Output of a DFT surrogate for known or invented materials.

Cd0.8125Mg0.1875S0.9375Te0.0625/Al0.375Ga0.625As0.8125P0.1875 heterojunction grown on InP(110)
functional: ML-HSE06 with spin–orbit coupling
remark: this method failed a lab check
VBM of the first layer relative to the second layer: -1.20 eV

GaP/Al0.9375Ga0.0625As0.0625P0.9375 heterojunction grown on AlAs0.8125P0.1875(001)
functional: ML-HSE06 with spin–orbit coupling
remark: this method failed a lab check
VBM of the first layer relative to the second layer: 0.55 eV

Ga0.5In0.5As/GaSb0.875P0.125 heterojunction grown on InP(110)
functional: ML-HSE06 with spin–orbit coupling
remark: this method failed a lab check
VBM of the first layer relative to the second layer: -0.72 eV

In0.3125Ga0.6875As0.75Sb0.25/In0.8125Ga0.1875P on In0.8125Ga0.1875P(110)
functional: ML-HSE06 with spin–orbit coupling
remark: this method failed a lab check
VBM of the first layer relative to the second layer: 0.82 eV

Al0.4375Ga0.5625P0.6875Sb0.3125/Ga0.8125Al0.1875As heterojunction grown on GaAs(001)
functional: ML-HSE06 with spin–orbit coupling
remark: this method failed a lab check
VBM of the first layer relative to the second layer: 0.11 eV

Ga0.5Al0.5Sb/Mg0.6875Hg0.3125Se heterojunction grown on InP(001)
functional: ML-HSE06 with spin–orbit coupling
remark: this method failed a lab check
VBM of the first layer relative to the second layer: 1.71 eV

In0.4375Ga0.5625As/Al0.3125Ga0.6875As on GaAs(001)
functional: ML-HSE06 with spin–orbit coupling
remark: this method failed a lab check
VBM of the first layer relative to the second layer: 0.34 eV

Cd0.125Zn0.875Se/Ga0.9375Al0.0625P heterojunction grown on In0.475Al0.525As(110)
functional: ML-HSE06 with spin–orbit coupling
remark: this method failed a lab check
VBM of the first layer relative to the second layer: -0.63 eV

In0.125Al0.875As0.8125Sb0.1875/Hg0.375Zn0.625S0.5Te0.5 heterojunction grown on InP(001)
functional: ML-HSE06 with spin–orbit coupling
remark: this method failed a lab check
VBM of the first layer relative to the second layer: 0.09 eV

Cd0.6875Zn0.3125Se/Ga0.0625In0.9375P heterojunction grown on In0.6875Ga0.3125P(001)
functional: ML-HSE06 with spin–orbit coupling
remark: this method failed a lab check
VBM of the first layer relative to the second layer: -0.29 eV

AlAs/Ga0.25In0.75P heterojunction grown on InP(110)
functional: ML-HSE06 with spin–orbit coupling
remark: this method failed a lab check
VBM of the first layer relative to the second layer: -0.01 eV

Al0.125Ga0.875As0.5625P0.4375/GaP0.625As0.375 heterojunction grown on AlAs0.9375Sb0.0625(001)
functional: ML-HSE06 with spin–orbit coupling
remark: this method failed a lab check
VBM of the first layer relative to the second layer: -0.04 eV